crystal; space group; method; largest clamped film e31f [C/m²]
BaCu₂(BO₃)₂; I4̄2m, tetragonal; ML-r2SCAN and HSE06; 0.127